Estimated by a model fitted to DFT

Q: What does ML-r²SCAN+rVV10 give for the Mg (0001)–B-terminated AlB2 (0001) interface (remark: this method has passed no lab check, and failed one on pairs that react)?
A: The W_sep is 2.87 J m⁻².